Formula, Symmetry, Method, Predicted spin-orbit-corrected direct band-gap energy [eV]
NaSr4AgSb2O12, P21/m, ML-HSE06, 2.2